Task: estimate the ML-r²SCAN with HSE06 band edges result for a Pd2Si contact on GaN(000-1) (remark: this method failed a lab check).
Answer: electron barrier 1.84 eV

Task: estimate the ML-r²SCAN with HSE06 band edges result for Ta5Si3 on c-BN(001) (remark: this method failed a lab check).
Answer: electron barrier 3.10 eV

Task: estimate the ML-r²SCAN with HSE06 band edges result for a Hf3Si2 contact on ZnO(10-10) (remark: this method failed a lab check).
Answer: electron barrier -0.24 eV

Q: What does ML-r²SCAN with HSE06 band edges give for a TiCr2 contact on InAlP2(001) (remark: this method failed a lab check)?
A: The electron barrier is 1.00 eV.

Q: What does ML-r²SCAN with HSE06 band edges give for a Sb contact on AlGaN2(10-10) (remark: this method failed a lab check)?
A: The electron barrier is 1.69 eV.

Q: What does ML-r²SCAN with HSE06 band edges give for a Nb3Pt contact on AlP(001) (remark: this method failed a lab check)?
A: The electron barrier is 0.58 eV.

Q: What does ML-r²SCAN with HSE06 band edges give for a Ca5Sb3 contact on 4H-SiC(000-1) (remark: this method failed a lab check)?
A: The electron barrier is 2.42 eV.

Q: What does ML-r²SCAN with HSE06 band edges give for a Ti2Cu3 contact on Ga2AsSb(001) (remark: this method failed a lab check)?
A: The electron barrier is 0.03 eV.

Q: What does ML-r²SCAN with HSE06 band edges give for a WIr3 contact on AlGaN2(10-10) (remark: this method failed a lab check)?
A: The electron barrier is 2.11 eV.

Task: estimate the ML-r²SCAN with HSE06 band edges result for a V3Pt contact on AlN(000-1) (remark: this method failed a lab check).
Answer: electron barrier 2.28 eV

Q: What does ML-r²SCAN with HSE06 band edges give for a Sr5Ge3 contact on CdSe(10-10) (remark: this method failed a lab check)?
A: The electron barrier is -0.35 eV.

Task: estimate the ML-r²SCAN with HSE06 band edges result for a MoNi4 contact on ZnSe(001) (remark: this method failed a lab check).
Answer: electron barrier 1.40 eV

Task: estimate the ML-r²SCAN with HSE06 band edges result for a CuAl2 contact on GaSb(110) (remark: this method failed a lab check).
Answer: electron barrier 0.35 eV

Task: estimate the ML-r²SCAN with HSE06 band edges result for a RhO2 contact on AlSb(001) (remark: this method failed a lab check).
Answer: electron barrier 1.45 eV

Q: What does ML-r²SCAN with HSE06 band edges give for a Ti3Pt contact on Ge(100) (remark: this method failed a lab check)?
A: The electron barrier is 0.44 eV.

Q: What does ML-r²SCAN with HSE06 band edges give for a Ru2P contact on Si(100), with interfacial C (remark: this method failed a lab check)?
A: The electron barrier is 0.58 eV.

Task: estimate the ML-r²SCAN with HSE06 band edges result for MgGa2 on ZnO(0001) (remark: this method failed a lab check).
Answer: electron barrier -0.66 eV

Q: What does ML-r²SCAN with HSE06 band edges give for CuAl2 on Ge(001) (remark: this method failed a lab check)?
A: The electron barrier is 0.57 eV.

Q: What does ML-r²SCAN with HSE06 band edges give for a NbRh contact on InAs(100) (remark: this method failed a lab check)?
A: The electron barrier is -0.35 eV.

Task: estimate the ML-r²SCAN with HSE06 band edges result for a Zr contact on SiGe(100) (remark: this method failed a lab check).
Answer: electron barrier 0.40 eV

Task: estimate the ML-r²SCAN with HSE06 band edges result for YPt2 on 3C-SiC(001) (remark: this method failed a lab check).
Answer: electron barrier 0.66 eV

Task: estimate the ML-r²SCAN with HSE06 band edges result for a Ti3Au contact on AlGaN2(10-10) (remark: this method failed a lab check).
Answer: electron barrier 1.44 eV

Q: What does ML-r²SCAN with HSE06 band edges give for CaGe2 on AlGaN2(000-1) (remark: this method failed a lab check)?
A: The electron barrier is 2.51 eV.

Task: estimate the ML-r²SCAN with HSE06 band edges result for a LaPb3 contact on AlN(0001) (remark: this method failed a lab check).
Answer: electron barrier 2.32 eV

Task: estimate the ML-r²SCAN with HSE06 band edges result for YH2 on 6H-SiC(0001) (remark: this method failed a lab check).
Answer: electron barrier 0.71 eV

Task: estimate the ML-r²SCAN with HSE06 band edges result for a WGe2 contact on SiGe(100) (remark: this method failed a lab check).
Answer: electron barrier 0.72 eV

Task: estimate the ML-r²SCAN with HSE06 band edges result for Nb5Sb4 on O-terminated diamond(110) (remark: this method failed a lab check).
Answer: electron barrier 3.30 eV

Task: estimate the ML-r²SCAN with HSE06 band edges result for an α-FeSi2 contact on ZnO(0001) (remark: this method failed a lab check).
Answer: electron barrier -0.61 eV

Task: estimate the ML-r²SCAN with HSE06 band edges result for Sc5Si3 on InAs(001) (remark: this method failed a lab check).
Answer: electron barrier -0.52 eV

Task: estimate the ML-r²SCAN with HSE06 band edges result for an IrGa contact on Ge(111) (remark: this method failed a lab check).
Answer: electron barrier 0.68 eV

Q: What does ML-r²SCAN with HSE06 band edges give for a PdTe2 contact on β-Ga2O3(010) (remark: this method failed a lab check)?
A: The electron barrier is 1.10 eV.

Q: What does ML-r²SCAN with HSE06 band edges give for a Pd2Ge contact on Si(111) (remark: this method failed a lab check)?
A: The electron barrier is 0.60 eV.